Ca3Cd4Si3Ag9 in R3m was studied in ML-DFT (r2SCAN), where its optical reflectivity R at 550 nm equals 59.1 %. Within ML-DFT (r2SCAN), orthorhombic Ca3Pt2Au9 in Immm is found to have an optical reflectivity R at 550 nm of 51.7 %. orthorhombic Co7Zn in Imm2 was studied in ML-DFT (r2SCAN), where its optical reflectivity R at 550 nm equals 62.9 %. monoclinic Y2ORh5Si2 in P2 was studied in ML-DFT (r2SCAN), where its optical reflectivity R at 550 nm equals 52.3 %. rhombohedral AlGa6FePd3 in R3m was studied in ML-DFT (r2SCAN), where its optical reflectivity R at 550 nm equals 57.1 %. rhombohedral La2SbRhGa6 in R-3m was studied in ML-DFT (r2SCAN), where its optical reflectivity R at 550 nm equals 56.6 %. tetragonal HgGeBi2 in I-42d was studied in ML-DFT (r2SCAN), where its optical reflectivity R at 550 nm equals 46.4 %. hexagonal MnPd3Ge2 in P-62m was studied in ML-DFT (r2SCAN), where its optical reflectivity R at 550 nm equals 52.9 %.